Estimated by a model fitted to DFT

{"compound": "SiC", "space_group": "F-43m", "system": "interstitial N diffusion, 3C, charge +3", "method": "ML-estimated r2SCAN", "migration barrier [eV]": 2.4}